Crystal & Space group & Case & Method & Remark & Result \\
\hline
monoclinic Cs$_{2}$LiLa(AcS$_{3}$)$_{2}$(10$\bar{2}$) slab & P2$_{1}$/c & from the bulk band edges & ML-r²SCAN & - & VBM depth below vacuum 4.73 eV \\
monoclinic Ti$_{3}$O$_{3}$N$_{2}$ & Cm & Nb$_{\mathrm{Ti}}$ & ML-r²SCAN with HSE06 band edges & further charges may be stable & donor level (0/+) above E$_{v}$ 2.90 eV \\
tetragonal Sc$_{5}$Cu$_{2}$Bi & P4/mmm & - & ML-r²SCAN & - & predicted energy gap 0.00 eV \\
trigonal Ba$_{3}$CaU$_{2}$O$_{9}$ & P$\bar{3}$m1 & - & ML-r²SCAN+U & - & electron effective mass m* 4.3 m_0 \\
Pt$_{3}$Sn(111)/Sr-terminated SrZrO$_{3}$(101) & - & - & ML-r²SCAN+rVV10 with HSE06 band edges & - & n-SBH 2.29 eV \\
Ra2Y4Ru4O19 & Imm2 & - & ML-r²SCAN & - & shear modulus 71 GPa \\
Cu(001)/NiSi(210) & - & - & ML-r²SCAN+rVV10 & this method failed a lab check & work of separation 3.10 J/m2 \\
junction between In$_{x}$Al$_{1-x}$As (x = 0.375) and In$_{0.375}$Al$_{0.625}$As$_{0.75}$P$_{0.25}$, strained to AlAs$_{0.25}$Sb$_{0.75}$ (001) & - & - & ML-HSE06 + SOC & this method failed a lab check & valence band offset (In$_{0.375}$Al$_{0.625}$As relative to In$_{0.375}$Al$_{0.625}$As$_{0.75}$P$_{0.25}$) 0.04 eV \\
amorphous Fe43B33Co24 & - & - & ML-r²SCAN & a learned potential made the glass & energy of formation -0.03 eV atom⁻¹ \\
tetragonal La$_{4}$In$_{2}$O$_{4}$Te$_{3}$ & I4/mmm & - & ML-r²SCANh & - & total (electronic + ionic) dielectric constant 30.2 \\
CuZn(110)/YAlO$_{3}$(001) & - & - & ML-r²SCAN+rVV10 & this method failed a lab check & work of separation 1.17 J/m2 \\
orthorhombic Li$_{2}$SiS$_{3}$ & Cmc2$_{1}$ & - & ML-r²SCAN & - & electronic part of the relative permittivity (ε$_{el}$) 4.06 \\